Estimated by a model fitted to DFT

| Formula | Space group | System | Functional | Remark | Result |
|---|---|---|---|---|---|
| zinc-blende ZnS | F-43m | Li on Zn's site next to Y on Zn's site | estimated HSE06 | - | binding energy (Fermi level at mid-gap) 0.52 eV |
| α-quartz SiO2 | - | F_O-Cr_i complex | ML-HSE06 | - | E_B (neutral) 2.1 eV |
| 2H-WSe2 | - | O on Se's site next to Sn on W's site | estimated HSE06 | - | fixed-charge binding energy for O_Se(0) + Sn_W(-1) → O_Se–Sn_W(-1) 0.29 eV |
| monoclinic HfO2 | P21/c | Lu_Hf-N_O complex | ML-HSE06 | - | binding energy (Fermi level at the conduction band's bottom) -0.42 eV |
| AlAs | F-43m | +2 state of As-site O with an adjacent As vacancy, zinc-blende | ML-estimated r2SCAN | - | migration barrier 2.55 eV |
| α-Al2O3 | - | Na occupying one Al site and the Na_Al substitutional defect side by side | estimated HSE06 | - | binding energy (positive if they attract) (Na_Al(0) + Na_Al(+1) → Na_Al–Na_Al(+1)) 1.79 eV |
| sinoite (Si2N2O) | - | nearest-neighbor pair of a Li interstitial and an extra, interstitial Li atom | surrogate HSE06 | shallow levels aren't counted | energy of the 0/-2 transition above the valence band top 6.3 eV |
| 4H-SiC | - | one N atom in an interstitial position as a nearest neighbour of the Ga_Si substitutional defect | surrogate HSE06 | - | binding energy (positive if they attract) (Ga_Si(0) + N_i(+1) → Ga_Si–N_i(+1)) 1.15 eV |
| germanium | - | Ta interstitial, q = -1 | estimated r2SCAN | - | long-range migration barrier 1.54 eV |
| wurtzite ZnO | P63mc | Be on Zn's site next to K on Zn's site | ML-predicted HSE06 | shallow levels aren't counted | 0/-1 ionization level above the VBM 0.88 eV |
| wurtzite AlN | - | nearest-neighbour pair of Zn occupying one Al site and N on the Al sublattice | ML-estimated HSE06 | - | binding energy (positive if they attract) (between neutral defects) 2.26 eV |
| GaN | - | Cr_i^+1, wurtzite | surrogate r2SCAN | - | hopping barrier for long-range diffusion 1.37 eV |
| zinc-blende SiGe | - | nearest-neighbor pair of an extra, interstitial silicon atom and nitrogen replacing a germanium atom, an ordered alloy | ML-estimated HSE06 | - | charge-neutral pair binding energy 2.53 eV |
| HfZrO4 | Pc | vacant Hf site paired with a vacant Hf site, an ordered alloy | estimated HSE06 | shallow levels aren't counted | thermodynamic -4/-6 level above the valence band 2.48 eV |
| CuAu-I ordered InGaAs2 | P-4m2 | complex of In at an As site and Zn at a Ga site, an ordered alloy | surrogate HSE06 | - | energy lowering upon pairing, In_As(+1) + Zn_Ga(-1) + h⁺ → In_As–Zn_Ga(+1) 0.81 eV |
| GaP | F-43m | migration of interstitial N, zinc-blende, charge 0 | ML-predicted r2SCAN | - | kinetic barrier to long-range diffusion 1.37 eV |
| rutile SnO2 | P42/mnm | interstitial Li atom directly beside Be substituting for Sn | surrogate HSE06 | - | binding energy of the complex formed via Be_Sn(0) + Li_i(+1) → Be_Sn–Li_i(+1) 0.8 eV |
| 2H-MoS2 | - | single P atom replacing Mo and a single Li atom replacing Mo on neighbouring sites | ML-predicted HSE06 | shallow levels aren't counted | transition level above valence band (0/-1) 0.3 eV |
| diamond cubic Si | Fd-3m | Cr at an interstitial site and substitutional Sc on the Si site on neighbouring sites | ML-HSE06 | - | charge-conserving binding energy for Sc_Si(-1) + Cr_i(+1) → Sc_Si–Cr_i(0) 0.86 eV |
| m-ZrO2 | - | V_O-F_i complex | ML-estimated HSE06 | shallow levels aren't counted | location of ε(0/-1) above the valence band edge 4.38 eV |
| litharge-type SnO | - | complex of N at an O site and a Co interstitial | ML-estimated HSE06 | - | pair binding energy for a Fermi level at mid-gap 0.8 eV |
| β-Ga2O3 | - | Se on O's site next to interstitial O | ML-predicted HSE06 | - | equilibrium binding energy at the conduction band's bottom 0.43 eV |
| zinc-blende BAs | - | La interstitial, q = +3 | surrogate r2SCAN | - | energy barrier for diffusion (excluding formation) 2.37 eV |
| rhombohedral LaAlO3 | - | Ti occupying one Al site with the Cu_La substitutional defect as its nearest neighbour | ML-estimated HSE06 | shallow levels aren't counted | transition level above valence band (+1/0) 0.81 eV |